# Approximate values from a learned model for real and hypothetical materials (not simulated directly)

According to ML-RPBE, a (101)-oriented Au₉Ba₂Ge₆Sr surface (space group C2/m, No. 12) has an adsorption energy of N by RPBE of 0.8 eV.
At the ML model of the study of adsorption in HSE06 (starting from r2SCAN+rVV10's structures) level, a (310)-oriented FeW surface (space group Pm3̄m, No. 221) shows an adsorption energy of CO by HSE06 of -2.4 eV.
According to ML-RPBE, a (311)-oriented BaNb₂O₆ surface (space group Fd3̄m, No. 227) has an adsorption energy of S by RPBE of 0.5 eV.
At the ML-r²SCAN level, a (112̄0)-oriented C₁₉Sc₁₁V₈ surface (space group R3m, No. 160) shows an adsorption energy of N by r2SCAN of -2.4 eV.
According to ML-RPBE, a (100)-oriented CrNiTe₄ surface (space group C2/m, No. 12) has an adsorption energy of H by RPBE of 0.5 eV.
According to ML-RPBE, a (101)-oriented Pt₃SnY surface (space group I4mm, No. 107) has an adsorption energy of H by RPBE of -0.4 eV.
At the ML-r²SCAN level, the (20-1) surface of RhPt2Pb4 (space group C2/m) shows an adsorption energy of CH3 by r2SCAN of 0.9 eV.
According to ML-r²SCAN, a (112)-oriented AlLaPd₆ surface (space group P4/mmm, No. 123) has an adsorption energy of N by r2SCAN of 0.2 eV.
According to an ML model of the study of adsorption in HSE06+D4 (starting from r2SCAN's structures), a (001)-oriented Mn₂Rh₃ surface (space group I4/mmm, No. 139) has an adsorption energy of N by HSE06+D4 of -0.7 eV.
According to ML-RPBE, the (100) surface of YRh2Zn (space group P4/mmm) has an adsorption energy of N by RPBE of -0.4 eV.
According to ML-r²SCAN, the (10-10) surface of Hf6Zr3N (space group P63/mcm) has an adsorption energy of H by r2SCAN of -1.3 eV.
At the ML-RPBE level, a (100)-oriented Ag₇₄MnPb₄Ti surface (space group I4̄, No. 82) shows an adsorption energy of OH by RPBE of -0.4 eV.
According to ML-RPBE, the (01-12) surface of Fe3SiRh (space group R-3m) has an adsorption energy of N by RPBE of -0.4 eV.
According to ML-r²SCAN, a (130)-oriented Ge₅Zr₆ surface (space group Ibam, No. 72) has an adsorption energy of O by r2SCAN of -3.1 eV.
According to an ML model of the study of adsorption in HSE06+D4 (starting from r2SCAN+rVV10's structures), a (101̄0)-oriented AuCCr₂ MAX phase surface has an adsorption energy of O by HSE06+D4 of -0.4 eV.
At the ML-RPBE level, a (112̄1)-oriented Ni₂Rh₃Sr surface (space group P6/mmm, No. 191) shows an adsorption energy of OH by RPBE of -0.6 eV.